# Machine-learning estimates for real and hypothetical materials

When the (010) surface of Ge16As7 [Pbam] (from the bulk band edges) is calculated with ML-HSE06, the valence band maximum below the vacuum level is 4.93 eV.
We ran ML-HSE06 on the (0001) surface of AlGeTe3 [P3221] (from the bulk band edges) and found that its valence band maximum below the vacuum level is 5.67 eV.
We ran ML-HSE06 on the (101) surface of AgCd2AlSe4 [I-42m] (from the bulk band edges) and found that its valence band maximum below the vacuum level is 6.29 eV.
We ran ML-HSE06 on the (010) surface of Mn2CdO3(SiO4) [Cm] (from the bulk band edges) and found that its valence band maximum below the vacuum level is 7.79 eV.
When YCrTeO<sub>6</sub> (10-11) [P-31c] (from the bulk band edges) is calculated with ML-HSE06, the valence band maximum below the vacuum level is 7.27 eV.
When Ca<sub>3</sub>O<sub>2</sub>S (010) [Cc] (from the bulk band edges) is calculated with ML-r2SCAN, the valence band maximum below the vacuum level is 4.37 eV.
We ran ML-HSE06 on the (001) surface of KTl2InPbI6 [C2/m] (from the bulk band edges) and found that its valence band maximum below the vacuum level is 5.48 eV.
When bismuth trifluoride (11-1) [C2/c] (from the bulk band edges) is calculated with ML-r2SCAN+U, the valence band maximum below the vacuum level is 8.05 eV.
When As<sub>2</sub>Te<sub>2</sub>S (001) [C2/m] (from the bulk band edges) is calculated with ML-r2SCAN+rVV10, the valence band maximum below the vacuum level is 4.84 eV.
When the (001) surface of KTlSn4F10 [Pmma] (from the bulk band edges) is calculated with ML-HSE06, the valence band maximum below the vacuum level is 6.05 eV.
When the (010) surface of Te4H6Si2O6 [P21/c] (from the bulk band edges) is calculated with ML-r2SCAN+U+rVV10, the valence band maximum below the vacuum level is 4.89 eV.
When the (001) surface of ZrTiO4 [P-1] (from the bulk band edges) is calculated with ML-HSE06, the valence band maximum below the vacuum level is 8.75 eV.
We ran ML-r2SCAN on the (10-11) surface of RhAlO3 [R-3c] (from the bulk band edges) and found that its valence band maximum below the vacuum level is 5.80 eV.
We ran ML-r2SCAN on MgIrF<sub>6</sub> (10-12) [P-31c] (from the bulk band edges) and found that its valence band maximum below the vacuum level is 7.81 eV.
We ran ML-r2SCAN on La<sub>3</sub>SiN<sub>4</sub>Br (100) [Pnma] (from the bulk band edges) and found that its valence band maximum below the vacuum level is 4.55 eV.
When the (10-12) surface of Ca6ScN5 [P63/mcm] (from the bulk band edges) is calculated with ML-HSE06, the valence band maximum below the vacuum level is 2.74 eV.